These calculated values have been blurred a little, so none is exact

molybdenite (molybdenum disulfide) in P6₃/mmc, Nb_Mo-C_S associate / approximate HSE / Eb (Fermi energy at the conduction band edge, positive = bound) -0.65 eV
bixbyite indium oxide, Fᵢ-Zn_In associate / approximate HSE (remark: Zn_In–F_i can rearrange into a lower defect; F_i can rearrange into a lower defect) / Eb ((Zn_In–Fᵢ)²⁻ formed from Zn_In⁻ + Fᵢ⁻, positive = bound) -0.07 eV
hexagonal La2O3 in P-3m1, Ge on La's site next to a vacancy of O / approximate HSE / Eb ((Ge_La–V_O)³⁻ formed from Ge_La³⁻ + V_O⁰, positive = bound) 1.44 eV
ZnSe (zinc selenide), V_Zn-V_Zn associate / approximate HSE (remark: v_Zn–v_Zn(0) can rearrange into a lower defect; the host may rearrange around v_Zn–v_Zn(0); v_Zn–v_Zn can rearrange into a lower defect) / Eb (neutral defects, positive = bound) 1.53 eV
AlN (aluminum nitride), Li_Al-B_Al associate / approximate HSE / Eb ((B_Al–Li_Al)²⁻ formed from B_Al⁰ + Li_Al²⁻, positive = bound) -0.38 eV
baddeleyite (zirconia), Cl_O-Al_Zr associate / approximate HSE / Eb ((Al_Zr–Cl_O)⁰ formed from Al_Zr⁻ + Cl_O⁺, positive = bound) 2.12 eV
rutile TiO2 in P42/mnm, Al on Ti's site next to Ga on Ti's site / approximate HSE (remark: sensitive to the host's soft mode) / Eb ((Al_Ti–Ga_Ti)⁰ formed from Al_Ti⁺ + Ga_Ti⁻, positive = bound) 0.59 eV
GaN (gallium nitride), Fe_Ga-Be_Ga associate / approximate HSE / Eb ((Be_Ga–Fe_Ga)²⁻ formed from Be_Ga⁻ + Fe_Ga⁻, positive = bound) -0.42 eV